Machine-learning estimates, not calculations

Task: estimate the surrogate r2SCAN+rVV10 result for a body-centered cubic W(110)/LaCuO3(01-12) junction.
Answer: interface separation energy 5.96 J/m2

Task: estimate the surrogate r2SCAN+rVV10 result for a TmAu(110)/trigonal La2O3(0001) junction (remark: this method failed a lab check: work of separation).
Answer: interface separation energy 1.56 J/m2

Q: What does surrogate r2SCAN+rVV10 give for a NaYS2(0001)/ZnV2O6(001) junction?
A: The interface separation energy is 0.35 J/m2.

Q: What does surrogate r2SCAN+rVV10 give for a monoclinic Al2O3(100)/NiPS3(001) junction?
A: The interface separation energy is 0.36 J/m2.